Machine-learning estimates.

orthorhombic Ba6Zr3Zn2Cu4 (Cmmm)
functional: ML-r²SCAN+rVV10
absorption of a small sphere in water (400 to 700 nm): 24.9 μm²/μm³